# Estimates from a network trained on simulations (not simulated directly)

ML-r2SCAN meta-GGA run on orthorhombic Fe8Ru6P4Bi5 in No. 65 finished: predicted band gap = 0.00 eV
ML-HSE06 hybrid DFT run on trigonal Sc2YN3 in No. 164, magnesium substitutional on scandium (remark: further charges may be stable) finished: transition level above valence band (0/-1) = 0.00 eV
ML-r2SCAN meta-GGA run on monoclinic SnAu11Ca in No. 12 finished: plasma frequency = 4.92 eV
ML-r2SCAN with HSE06 band edges run on trigonal NpAcYO6 in No. 163, aluminum substitutional on oxygen (remark: further charges may be stable) finished: transition level above valence band (+1/0) = 2.74 eV
ML-r2SCAN meta-GGA run on UPd2Ga5 in Immm finished: shear modulus = 42.9 GPa
ML-r2SCAN meta-GGA run on 31.6In2O3-46.1ZnO-15.8HfO2-6.6SnO2 glass (mol%) (remark: a learned potential made the glass) finished: static dielectric constant = 16.1
ML-r2SCAN meta-GGA run on TcPdIr2 in P4/mmm, (101) surface finished: work function = 4.82 eV
ML-r2SCAN+rVV10 run on monoclinic C6H5O3PSn in No. 9 finished: hole mass = 5.8 m_e
ML-r2SCAN+rVV10 run on 75.8HfO2-9.9Y2O3-14.3GeO2 glass (mol%) (remark: a learned potential made the glass) finished: density = 8.11 g/cm³
ML-r2SCAN meta-GGA run on Cd3Pt on top of a-ZrO2 (remark: a learned potential made the glass) finished: unrelaxed work of separation = 0.74 J/m²
ML-r2SCAN+rVV10 with HSE06 band edges run on Pt3Sn(111) on HfO2(001) (baddeleyite structure) finished: electron barrier = 2.17 eV
ML-r2SCAN meta-GGA run on tetragonal ThSiS4 in No. 141, (1 1 2) slab finished: ionization energy = 6.37 eV
ML-r2SCAN+rVV10 run on double-layer KC3H3O3 (remark: this method failed a lab check) finished: work of separation = 0.223 J/m²
ML-r2SCAN meta-GGA run on Pt5Ga3/InGaP2(110) stack finished: interface energy = 0.44 J/m²
ML-r2SCAN+rVV10 run on Sb31Ge9S60 glass (remark: a learned potential made the glass) finished: density = 3.76 g/cm³
ML-r2SCAN+rVV10 run on Si13C57N7H23 glass (mass density 1.704 g cm⁻³) (remark: a learned potential made the glass) finished: formation energy = 0.17 eV/atom
ML-r2SCAN+U run on Cs2UBr5Cl in I4mm finished: hole mass = 13.0 m_e
ML-r2SCAN+rVV10 run on Pb(111) on orthorhombic perovskite-structured YAlO3(100) (remark: this method failed a lab check) finished: work of separation = 0.59 J/m²
ML-r2SCAN meta-GGA run on rhombohedral Ag4Ir2RhSr in No. 166 finished: shear modulus = 36.7 GPa
ML-r2SCAN+rVV10 run on rhombohedral CdGe3Se4 in No. 160 finished: formation energy = -0.29 eV per atom
ML-r2SCAN meta-GGA run on trigonal IrRhSrP2 in No. 154 finished: predicted band gap = 0.17 eV
an ML model of a calculation of effective masses (r2SCAN on HSE06's structure, without spin-orbit coupling) run on monoclinic Co4CdHf2As4O21 in No. 15 finished: mean hole mass = 10.2 mₑ
ML-r2SCAN+rVV10 with HSE06 band edges run on Fe(110) on BN(110) (zinc blende type) finished: electron barrier = 3.08 eV
ML-r2SCAN meta-GGA run on orthorhombic BaNaAsS4 in No. 40 finished: bulk modulus = 24.9 GPa